Estimated by a model fitted to DFT

crystal & theory & remark & work of separation [J/m²] \\
\hline
Pnma Co2Si(100) on Pm-3m YbPd(110) & surrogate r²SCAN+rVV10 & - & 2.79 \\
CuScO2(10-10) with a Ho(0001) overlayer & surrogate r²SCAN+rVV10 & this method failed a lab check: work of separation & 2.62 \\